Estimated by a model fitted to DFT

Fm-3m Au(100) on Immm Na2PtO2(010) | ML-estimated r²SCAN+rVV10 (remark: this method failed a lab check: work of separation) | ideal work of separation: 1.3 J/m2
Tm(0001) (P6₃/mmc) grown on Dy(0001) (P6₃/mmc) | ML-estimated r²SCAN+rVV10 | ideal work of separation: 2.4 J/m2